compound; space group; method; real part of the refractive index at 589 nm with the electric field perpendicular to c
O; P3121; ML-r²SCAN+rVV10 shifted to the HSE06 gap; 1.80
Na2U2CO8F2; I41/amd; ML-r²SCAN shifted to the HSE06 gap; 1.75
KIn3Cr2O14H6; #166; ML-r²SCAN shifted to the HSE06 gap; 1.90
Ru2MnSr3O9; #164; ML-r²SCAN+U shifted to the HSE06 gap; 3.49